Approximate values from a learned model

When trigonal AsCuS2 in P3m1, trigonal is calculated with ML-r²SCAN (remark: without LO-TO splitting), the top zone-centre optical mode is 363 cm⁻¹.

We ran ML-r2SCAN+rVV10 on AgBeAlTe3 in Cm (remark: without LO-TO splitting) and found that its top zone-centre optical mode is 466 cm⁻¹.

We ran ML-r²SCAN on monoclinic BaCaInF7 in P2/c, monoclinic (remark: without LO-TO splitting) and found that its top zone-centre optical mode is 506 cm⁻¹.

When monoclinic CsMnMo2O8 in C2/m, monoclinic is calculated with ML-r2SCAN+U (remark: without LO-TO splitting), the top zone-centre optical mode is 983 cm⁻¹.

We ran ML-r2SCAN+U on trigonal KFeMo2O8 in P-3, trigonal (remark: without LO-TO splitting) and found that its top zone-centre optical mode is 982 cm⁻¹.

When monoclinic BaCoTe2O8 in C2/m, monoclinic is calculated with ML-r2SCAN+U (remark: without LO-TO splitting), the top zone-centre optical mode is 806 cm⁻¹.

When Ni3Cu2O5 in Immm is calculated with ML-PBEsol+U (remark: without LO-TO splitting), the top zone-centre optical mode is 545 cm⁻¹.

When BaCa2Cd3SiSe8 in P21/c is calculated with ML-r2SCAN+rVV10 (remark: without LO-TO splitting), the top zone-centre optical mode is 419 cm⁻¹.